Predictions of a model fitted to DFT for known or invented materials

Calculations on Si2H6MgN6 (Pbca) with ML-r2SCAN+rVV10 yield a mass density of 2.01 g/cm^3.